Estimated by a model fitted to DFT

With estimated r²SCAN+rVV10, we obtain for BaSb2O6(10-11) (P-31m) with an YB2(10-10) (P6/mmm) overlayer (remark: this method failed a lab check: work of separation) a work of separation of 3.12 J/m².